Surrogate-model predictions

Compound & Functional & Remark & Work of separation [J/m²] \\
\hline
Pnma LaLuO3(100) on Pm-3m CsPbCl3(110) & ML-predicted r2SCAN+rVV10 & - & 0.79 \\
Fm-3m LiF(100) on Cmce Ba2PdF6(100) & ML-predicted r2SCAN+rVV10 & - & 0.3 \\
Pm-3m SrZrO3(110) on P3221 SiO2(01-11) & ML-predicted r2SCAN+rVV10 & - & 2.51 \\
PtF4 (100)/SrMnO3 (111) stack & ML-predicted r2SCAN+rVV10 & - & 2.36 \\
RuAl (110)/FeCo (110) stack & ML-predicted r2SCAN+rVV10 & - & 4.24 \\
AgMg (110) bonded to B-terminated ScB2 (11−21) & ML-predicted r2SCAN+rVV10 & this method has passed no lab check, and failed one on pairs that react & 2.45 \\
LuRh2 (111)/TaN (10-10) (P-62m) stack & ML-predicted r2SCAN+rVV10 & - & 4.23 \\
Be (0001)/AgScSe2 (0001) stack & ML-predicted r2SCAN+rVV10 & this method failed a lab check: work of separation & 1.32 \\
CuAl (10-1)/MoP2 (010) stack & ML-predicted r2SCAN+rVV10 & - & 1.76 \\
Pnma Cr3C2(101) on P63/mmc Ru2B3(10-10) & ML-predicted r2SCAN+rVV10 & - & 5.12 \\
Pt6Si5 (001)/Cd (0001) stack & ML-predicted r2SCAN+rVV10 & - & 1.97 \\
LaH2 (111)/Mo (111) stack & ML-predicted r2SCAN+rVV10 & - & 2.35 \\
P-6m2 ZrTe(10-11) on Fm-3m Al(111) & ML-predicted r2SCAN+rVV10 & - & 2.1 \\
Al3Sc(111) on LaInO3(010) (orthorhombic perovskite structure) & ML-predicted r2SCAN+rVV10 & this method failed a lab check: a work of adhesion's change between two substrates & 2.82 \\
Pb (111)/SiC (111)A (F-43m) stack & ML-predicted r2SCAN+rVV10 & this method failed a lab check: work of separation & 2.06 \\
VTc (100)/BaTe (100) stack & ML-predicted r2SCAN+rVV10 & this method failed a lab check: work of separation & 1.51 \\
Ir2Si (010)/LiB3O5 (100) stack & ML-predicted r2SCAN+rVV10 & this method failed a lab check: work of separation & 0.71 \\
Pd13Te3 (100)/Ca4Bi2O (001) stack & ML-predicted r2SCAN+rVV10 & this method failed a lab check: work of separation & 1.79 \\
GaAs (110)/TiS3 (001) stack & ML-predicted r2SCAN+rVV10 & - & 0.23 \\
P63/m Nb3S4(11-20) on P-3m1 PtTe2(0001) & ML-predicted r2SCAN+rVV10 & - & 0.4 \\
CaMg2Bi2 (0001)/Ge (110) stack & ML-predicted r2SCAN+rVV10 & - & 1.04 \\
P6/mmm CoSn(10-10) on P63/mmc V2AlC(0001) & ML-predicted r2SCAN+rVV10 & - & 4.18 \\
PdTe (0001)/Li2CN2 (100) stack & ML-predicted r2SCAN+rVV10 & this method failed a lab check: work of separation & 0.39 \\
α-W (110)/SrSn (010) stack & ML-predicted r2SCAN+rVV10 & - & 1.79 \\